Properties predicted by machine learning for real and hypothetical materials (not simulated directly):

[ML-HSE06 with spin–orbit coupling] Hg0.5625Cd0.375Mg0.0625S/MgS1−xSex (x = 0.1875), pseudomorphic on GaAs(001) (remark: this method failed a lab check): electron barrier from the first layer into the second = 1.7 eV
[ML-HSE06 with spin–orbit coupling] InxAl1−xSb (x = 0.3125)/InxAl1−xSb (x = 0.0625), pseudomorphic on InP(001) (remark: this method failed a lab check): electron barrier from the first layer into the second = 0.0 eV
[ML-HSE06 with spin–orbit coupling] InxGa1−xAs (x = 0.5625)/In0.6875Ga0.3125As0.5625P0.4375, pseudomorphic on InP(001) (remark: this method failed a lab check): electron barrier from the first layer into the second = 0.1 eV
[ML-HSE06 with spin–orbit coupling] CdS0.0625Se0.9375/InP0.3125Sb0.6875 on GaSb(110) (remark: this method failed a lab check): electron barrier from the first layer into the second = 0.3 eV
[ML-HSE06 with spin–orbit coupling] InxGa1−xSb (x = 0.125)/MgSe, pseudomorphic on InP(001) (remark: this method failed a lab check): electron barrier from the first layer into the second = 0.2 eV
[ML-HSE06 with spin–orbit coupling] AlxGa1−xP (x = 0.1875)/In0.1875Ga0.8125As0.4375P0.5625, pseudomorphic on GaAs0.75P0.25(001) (remark: this method failed a lab check): electron barrier from the first layer into the second = 0.2 eV
[ML-HSE06 with spin–orbit coupling] InP/In0.5Ga0.5As0.5Sb0.5, pseudomorphic on GaSb(001) (remark: this method failed a lab check): electron barrier from the first layer into the second = -0.1 eV
[ML-HSE06 with spin–orbit coupling] Si1−xGex (x = 0.25)/Si1−xGex (x = 0.1875), pseudomorphic on Si(001) (remark: this method failed a lab check): electron barrier from the first layer into the second = 0.0 eV
[ML-HSE06 with spin–orbit coupling] In0.75Al0.25As0.5P0.5/In0.25Al0.625Ga0.125As, pseudomorphic on InP(001) (remark: this method failed a lab check): electron barrier from the first layer into the second = 0.3 eV
[ML-HSE06 with spin–orbit coupling] Hg0.375Zn0.5Cd0.125Te/CdS0.125Te0.875 on CdTe(001) (remark: this method failed a lab check): electron barrier from the first layer into the second = 0.2 eV
[ML-HSE06 with spin–orbit coupling] InxAl1−xN (x = 0.3125)/InxGa1−xN (x = 0.0625), pseudomorphic on GaN(0001) (remark: this method failed a lab check): electron barrier from the first layer into the second = 0.0 eV
[ML-HSE06 with spin–orbit coupling] GaAs1−xSbx (x = 0.375)/In0.4375Al0.1875Ga0.375As, pseudomorphic on GaP(001) (remark: this method failed a lab check): electron barrier from the first layer into the second = -0.2 eV